Estimates for ideal, clean interfaces

According to ML-estimated r2SCAN+rVV10, a film of TlBr(100) [Pm3̄m] on RbF(100) [Fm3̄m] has a work per unit area to separate the interface into two free surfaces of 0.26 J/m2.
At the ML-estimated r2SCAN+rVV10 level, a film of Nb₃Pt(111) [Pm3̄n] on Zr₂Se(010) [Pnnm] shows a work per unit area to separate the interface into two free surfaces of 3.26 J/m2.
According to ML-estimated r2SCAN+rVV10, a film of ZrB₁₂(111) [Fm3̄m] on Ti₂GaC(0001) [P6₃/mmc] has a work per unit area to separate the interface into two free surfaces of 8.3 J/m2.
According to ML-estimated r2SCAN+rVV10, a film of NiSi(011) [Pnma] on BiVO₄(110) [C2/c] (remark: this method failed a lab check: work of separation) has a work per unit area to separate the interface into two free surfaces of 1.33 J/m2.
At the ML-estimated r2SCAN+rVV10 level, R-3m MoB2(01-12) on Pnma GeSe(100) (remark: this method failed a lab check: work of separation) shows a work per unit area to separate the interface into two free surfaces of 1.57 J/m2.
According to ML-estimated r2SCAN+rVV10, a film of VN(100) [Fm3̄m] on AlB₂(0001) [P6/mmm] has a work per unit area to separate the interface into two free surfaces of 1.76 J/m2.
According to ML-estimated r2SCAN+rVV10, a film of NiS(022̄1) [R3m] on Nb₄O₅(100) [P4₂/nmc] has a work per unit area to separate the interface into two free surfaces of 3.37 J/m2.
According to ML-estimated r2SCAN+rVV10, a film of CrSb(0001) [P6₃/mmc] on GeO₂(100) [P4₂/mnm] (remark: this method failed a lab check: work of separation) has a work per unit area to separate the interface into two free surfaces of 1.23 J/m2.